## KNb<sub>0.5</sub>Sb<sub>0.5</sub>O<sub>3</sub>/SrZrO<sub>3</sub> heterostructure, strained to Ca<sub>0.5</sub>Pb<sub>0.5</sub>Sn<sub>0.5</sub>Ti<sub>0.5</sub>O<sub>3</sub> (001)
an ML model of a dielectric-dependent hybrid + spin-orbit coupling results
remark: this method failed a lab check
hole barrier from the first layer into the second: -0.1 eV